Rough figures, taken from calculations and perturbed at random

Within approximate HSE06, a F interstitial beside a N_O substitution in monoclinic HfO2 (remark: N_O–F_i(0) can rearrange into a lower defect; N_O–F_i can rearrange into a lower defect; the host may rearrange around F_i(0); F_i can rearrange into a lower defect) is found to have a neutral complex dissociation energy of 2.51 eV.
A nearest-neighbor pair of a H atom at an interstitial site and a vacancy on the Si site in 3C-SiC (F-43m) was studied in approximate HSE06 (remark: v_Si–H_i(+1) can rearrange into a lower defect; v_Si–H_i can rearrange into a lower defect), where its transition level above valence band (+1/0) equals 0.29 eV.
A nearest-neighbor pair of a Mg_Al substitution and La replacing an Al atom in α-Al2O3 was studied in approximate HSE06 (remark: the host may rearrange around La_Al–Mg_Al(+1)), where its defect-pair binding energy for La_Al(+1) + Mg_Al(0) → La_Al–Mg_Al(+1) equals 0.97 eV.